Estimates for ideal, clean interfaces

With estimated r2SCAN+rVV10, we obtain for Pm-3m TaIr3(111) on P63mc MoN(11-20) an ideal work of separation (W$_{sep}$) of 4.36 J/m^2.

With estimated r2SCAN+rVV10, we obtain for NbRh$_3$(100) [Pm$\bar{3}$m] on CuInS$_2$(110) [I$\bar{4}$2d] (remark: this method failed a lab check: work of separation) an ideal work of separation (W$_{sep}$) of 2.41 J/m^2.

With estimated r2SCAN+rVV10, we obtain for LaCd(110) [Pm$\bar{3}$m] on AlInN$_2$(110) [Pmc2$_1$] [wurtzite (10-10)] (remark: this method failed a lab check: work of separation) an ideal work of separation (W$_{sep}$) of 2.71 J/m^2.

With estimated r2SCAN+rVV10, we obtain for Ca(110) [Fm$\bar{3}$m] on CuGaS$_2$(101) [I$\bar{4}$2d] (remark: this method failed a lab check: work of separation) an ideal work of separation (W$_{sep}$) of 2.23 J/m^2.

Calculations on CdS(111)A [F$\bar{4}$3m] on InP(111)B [F$\bar{4}$3m] with estimated r2SCAN+rVV10 yield an ideal work of separation (W$_{sep}$) of 1.71 J/m^2.

With estimated r2SCAN+rVV10, we obtain for TiRe(100) [Pm$\bar{3}$m] on BaF$_2$(111) [Fm$\bar{3}$m] (remark: this method failed a lab check: work of separation) an ideal work of separation (W$_{sep}$) of 0.89 J/m^2.

With estimated r2SCAN+rVV10, we obtain for Hf(0001) on SrSnO3(001) (orthorhombic perovskite structure) (remark: this method failed a lab check: a work of adhesion's change between two substrates) a separation work of 4.68 J/m^2.

With estimated r2SCAN+rVV10, we obtain for SrGa$_4$(101) [I4/mmm] on SrN$_6$(011) [Fddd] (remark: this method failed a lab check: work of separation) an ideal work of separation (W$_{sep}$) of 0.67 J/m^2.

Calculations on Co(100) [Fm$\bar{3}$m] on TaAs(001) [I4$_1$md] with estimated r2SCAN+rVV10 yield an ideal work of separation (W$_{sep}$) of 5.25 J/m^2.

With estimated r2SCAN+rVV10, we obtain for Pb(001) on SiC(10−10) (4H structure) (remark: this method failed its lab check) a separation work of 1.71 J/m^2.

Calculations on LaPd$_3$(110) [Pm$\bar{3}$m] on Cu$_2$CdGeTe$_4$(001) [I$\bar{4}$2m] with estimated r2SCAN+rVV10 (remark: this method failed a lab check: work of separation) yield an ideal work of separation (W$_{sep}$) of 1.89 J/m^2.

With estimated r2SCAN+rVV10, we obtain for PrNbO$_4$(22$\bar{1}$) [C2/c] on Ge(110) [Fd$\bar{3}$m] an ideal work of separation (W$_{sep}$) of 1 J/m^2.

Calculations on a film of Au(111) on MgWO$_4$($\bar{1}$11) (wolframite structure) with estimated r2SCAN+rVV10 (remark: this method failed a lab check: a work of adhesion's change between two substrates) yield a separation work of 0.5 J/m^2.

Calculations on Au(110) [Fm$\bar{3}$m] on Ni$_2$Ge(100) [Pnma] with estimated r2SCAN+rVV10 yield an ideal work of separation (W$_{sep}$) of 2.32 J/m^2.

Calculations on NaBr(100) [Fm$\bar{3}$m] on NaF(100) [Fm$\bar{3}$m] with estimated r2SCAN+rVV10 yield an ideal work of separation (W$_{sep}$) of 0.23 J/m^2.

With estimated r2SCAN+rVV10, we obtain for V$_3$Ge(111) [Pm$\bar{3}$n] on Co(0001) [P6$_3$/mmc] an ideal work of separation (W$_{sep}$) of 4.33 J/m^2.

With estimated r2SCAN+rVV10, we obtain for Ni(001) on Ta3N5(011) (pseudobrookite structure) (remark: this method failed its lab check) a separation work of 2.39 J/m^2.

With estimated r2SCAN+rVV10, we obtain for Ti$_2$N(110) [P4$_2$/mnm] on KI(110) [Fm$\bar{3}$m] (remark: this method failed a lab check: work of separation) an ideal work of separation (W$_{sep}$) of 0.84 J/m^2.

Calculations on a film of Li(110) on VB(101) (CrB structure) with estimated r2SCAN+rVV10 (remark: this method has passed no lab check, and failed one on pairs that react) yield a separation work of 2.34 J/m^2.

Calculations on YGe$_3$(010) [Cmcm] on Zr(0001) [P6$_3$/mmc] with estimated r2SCAN+rVV10 yield an ideal work of separation (W$_{sep}$) of 4.18 J/m^2.

With estimated r2SCAN+rVV10, we obtain for Mo$_2$B(101) [I4/mcm] on Au(111) [Fm$\bar{3}$m] an ideal work of separation (W$_{sep}$) of 3.28 J/m^2.

With estimated r2SCAN+rVV10, we obtain for AlGaAs$_2$(100) [P$\bar{4}$m2] [zincblende (110)] on SiO$_2$(100) [P4$_1$2$_1$2] an ideal work of separation (W$_{sep}$) of 1.58 J/m^2.

Calculations on I4/mmm Pt2Si(100) on R-3m CuGaO2(01-12) with estimated r2SCAN+rVV10 (remark: this method failed a lab check: work of separation) yield an ideal work of separation (W$_{sep}$) of 1.2 J/m^2.

Calculations on V$_3$Sb(110) [Pm$\bar{3}$n] on PrHg(110) [Pm$\bar{3}$m] with estimated r2SCAN+rVV10 yield an ideal work of separation (W$_{sep}$) of 2.91 J/m^2.

With estimated r2SCAN+rVV10, we obtain for PrMg(110) [Pm$\bar{3}$m] on DyNiSb(110) [F$\bar{4}$3m] (remark: this method failed a lab check: work of separation) an ideal work of separation (W$_{sep}$) of 1.97 J/m^2.

With estimated r2SCAN+rVV10, we obtain for I41md NbP(001) on Pm-3m LaZn(100) an ideal work of separation (W$_{sep}$) of 3.48 J/m^2.

With estimated r2SCAN+rVV10, we obtain for SmRh(100) [Pm$\bar{3}$m] on KCl(100) [Fm$\bar{3}$m] (remark: this method failed a lab check: work of separation) an ideal work of separation (W$_{sep}$) of 0.63 J/m^2.

With estimated r2SCAN+rVV10, we obtain for MnPt(001) [P4/mmm] on Pd(110) [Fm$\bar{3}$m] an ideal work of separation (W$_{sep}$) of 4.34 J/m^2.

With estimated r2SCAN+rVV10, we obtain for TaN(11$\bar{2}$0) [P$\bar{6}$m2] on HfSiO$_4$(101) [I4$_1$/amd] (remark: this method failed a lab check: work of separation) an ideal work of separation (W$_{sep}$) of 2.47 J/m^2.

With estimated r2SCAN+rVV10, we obtain for TbZn(110) [Pm$\bar{3}$m] on Ag(111) [Fm$\bar{3}$m] an ideal work of separation (W$_{sep}$) of 2.17 J/m^2.

Calculations on ScAlN$_2$(010) [Pmc2$_1$] [wurtzite (10-10)] on TiS$_3$(001) [P2$_1$/m] with estimated r2SCAN+rVV10 yield an ideal work of separation (W$_{sep}$) of 0.87 J/m^2.

With estimated r2SCAN+rVV10, we obtain for Pmmn CuTe(001) on F-43m TiNiSn(100) (remark: this method failed a lab check: work of separation) an ideal work of separation (W$_{sep}$) of 1.39 J/m^2.